Surrogate-model predictions for real and hypothetical materials (not calculations).

Calculations on MnTeSnO₆ (P4₂nm) with ML-HSE06 yield an electronic contribution to the dielectric constant of 4.10. With ML-r²SCAN, we obtain for Cs₂GaInO₄ (Pc) a r2SCAN electronic dielectric constant of 3.29. With ML-HSE06, on the structure from r2SCAN+U, we obtain for CsLiO (Pnma) an electronic contribution to the dielectric constant of 3.17. Calculations on Rb3VO4 (Pnma) with ML-HSE06 yield an electronic contribution to the dielectric constant of 2.63. With ML-PBE0, we obtain for LiBeGdO3 (P21/c) an electronic contribution to the dielectric constant of 3.48. Calculations on KUTaO₆ (P3₁) with ML-HSE06 yield an electronic contribution to the dielectric constant of 3.81. With ML-r²SCAN, we obtain for K4WO5 (P21) an electronic contribution to the dielectric constant of 2.74. With ML-r²SCAN, we obtain for AgPt2S4 (P2/m) a r2SCAN electronic dielectric constant of 13.8. With ML-r2SCAN and r2SCAN+rVV10, we obtain for anhydrous magnesium chloride (MgCl₂) (Pnma) an electronic contribution to the dielectric constant of 2.81. With ML-r²SCAN, we obtain for Mg₅Sr₂O₅(O₂)₂ (P1̄) an electronic contribution to the dielectric constant of 3.12. With ML-HSE06, we obtain for MnCrHfO₇ (R3̄) an electronic contribution to the dielectric constant of 4.40. Calculations on C3S (Ca₃SiO₅) (P4/ncc) with ML-HSE06 yield an electronic contribution to the dielectric constant of 3.00. Calculations on Ca₃Fe₂Zr₂SnO₁₂ (F4̄3m) with ML-HSE06, on the structure from r2SCAN+U yield an electronic contribution to the dielectric constant of 4.08. With ML-HSE06, we obtain for Cs₄PdTe₂Br₂ (Cmmm) an electronic contribution to the dielectric constant of 4.47. Calculations on Zn₄SiAg₄SnO₁₀ (P6₃) with ML-r²SCAN yield a r2SCAN electronic dielectric constant of 4.57. With ML-HSE06, we obtain for K3HfTa7GeO23 (P-1) an electronic contribution to the dielectric constant of 3.92. With ML-r²SCAN, we obtain for C₆H₈ClNO₃ (P2₁/c) a r2SCAN electronic dielectric constant of 2.77. Calculations on NaPuCoRe₂F₁₃ (C2/m) with ML-HSE06 yield an electronic contribution to the dielectric constant of 2.41. With ML-r²SCAN, we obtain for zinc pyrovanadate (Zn₂V₂O₇) (P2₁/c) a r2SCAN electronic dielectric constant of 4.40. Calculations on ScAgSe₂ (P3m1) with ML-r²SCAN yield an electronic contribution to the dielectric constant of 8.8. With ML-r²SCAN, we obtain for CsS₂AtO₈ (C2/m) an electronic contribution to the dielectric constant of 2.80. Calculations on C₁₆H₁₄FeN₆S₄ (P1̄) with ML-r²SCAN yield a r2SCAN electronic dielectric constant of 3.65. Calculations on CsInSiO₄ (Pnma) with ML-r²SCAN yield an electronic contribution to the dielectric constant of 3.01. Calculations on V₄Fe₄Si₂O₁₁ (Pm) with ML-HSE06, on the structure from r2SCAN+U yield an electronic contribution to the dielectric constant of 5.43. With ML-r²SCAN, we obtain for SrHf₂Mg₂TiO₉ (P1̄) a r2SCAN electronic dielectric constant of 4.01. Calculations on PaV4Zn6Cl2O17 (Cmce) with ML-r²SCAN yield an electronic contribution to the dielectric constant of 4.58. Calculations on BaGa2O4 (P21/m) with ML-r²SCAN yield an electronic contribution to the dielectric constant of 3.69. With ML-r²SCAN, we obtain for MoCd₈Zn₇Si₁₆P₃₂ (I4̄) a r2SCAN electronic dielectric constant of 10.7. Calculations on CsInO₂ (I4̄2d) with ML-r²SCAN yield a r2SCAN electronic dielectric constant of 3.55. Calculations on C₆H₉BrINO (P2₁/c) with ML-r²SCAN yield a r2SCAN electronic dielectric constant of 3.05. Calculations on SrBi₂O₂F₄ (I4/mmm) with ML-HSE06 yield an electronic contribution to the dielectric constant of 3.77. Calculations on K₃AgHg₂Se₄ (P1̄) with ML-r²SCAN yield an electronic contribution to the dielectric constant of 5.46.